Predictions of a model fitted to DFT for real and hypothetical materials (not simulated directly):

Calculations on interstitial Si in Sr2Si (Pnma) with ML-r2SCAN with HSE06 band edges (remark: further charges may be stable) yield an ε(0/-1) − Ev of 0.7 eV. With ML-HSE, we obtain for Y2VScO2 (P63/mmc, no. 194) an estimated band-gap energy of 0.0 eV.